Surrogate-model predictions

According to ML-HSE06, oxygen in an interstitial position complexed with a manganese-for-silicon substitution in β-silicon nitride (P6_3/m, hexagonal) (remark: shallow levels aren't counted) has a transition level above valence band (+1/0) of 1.07 eV.
At the ML-predicted HSE06 level, an oxygen vacancy complexed with a tellurium-for-oxygen substitution in monoclinic hafnium oxide (remark: shallow levels aren't counted) shows a transition level above valence band (+6/+4) of 0.67 eV.
According to ML-predicted HSE06, Ga on C's site next to Sr on C's site in 4H-SiC (P63mc) (remark: shallow levels aren't counted) has a transition level above valence band (-2/-3) of 3 eV.
At the ML-predicted HSE06 level, a silicon vacancy complexed with a calcium-for-silicon substitution in sinoite (disilicon dinitride oxide) (remark: shallow levels aren't counted) shows a transition level above valence band (+2/+1) of 0.17 eV.
At the ML-HSE06 level, carbon in an interstitial position complexed with an iodine-for-oxygen substitution in bromellite (beryllium oxide) (remark: shallow levels aren't counted) shows a transition level above valence band (+5/+3) of 1.24 eV.
According to ML-HSE06, interstitial Co next to interstitial F in diamond cubic Si (Fd-3m) (remark: shallow levels aren't counted) has a transition level above valence band (+2/0) of 0.26 eV.
At the surrogate HSE06 level, fluorine in an interstitial position complexed with an indium-for-zirconium substitution in monoclinic zirconia (P2_1/c, monoclinic) (remark: shallow levels aren't counted) shows a transition level above valence band (0/-2) of 1.69 eV.
At the ML-estimated HSE06 level, an yttrium-for-indium substitution complexed with a silver-for-indium substitution in indium phosphide (InP) (remark: shallow levels aren't counted) shows a transition level above valence band (-1/-2) of 0.59 eV.
At the ML-predicted HSE06 level, Ca on Zn's site next to Mo on Zn's site in wurtzite ZnO (P63mc) (remark: shallow levels aren't counted) shows a transition level above valence band (+3/+2) of 0.84 eV.
At the surrogate HSE06 level, In on C's site next to Ti on C's site in C (Fd-3m) (remark: shallow levels aren't counted) shows a transition level above valence band (+1/0) of 1.58 eV.
At the ML-predicted HSE06 level, a gallium-for-tungsten substitution complexed with a carbon-for-tungsten substitution in 2H-tungsten diselenide (remark: shallow levels aren't counted) shows a transition level above valence band (0/-1) of 0.27 eV.
According to ML-predicted HSE06, copper in an interstitial position complexed with a tantalum-for-boron substitution in c-boron nitride (remark: shallow levels aren't counted) has a transition level above valence band (0/-1) of 4.97 eV.